These calculated values have been blurred a little, so none is exact

{"compound": "monoclinic HfO2", "space_group": "P21/c", "system": "vacancy-H pair (V_Hf–H_i)", "method": "approximate HSE", "remark": "v_Hf(-4) may not be converged", "binding energy of the complex (> 0 is attractive) for V_Hf (q = -4) + H_i (q = +1) ⇌ (V_Hf–H_i) (q = -3) [eV]": 2.81}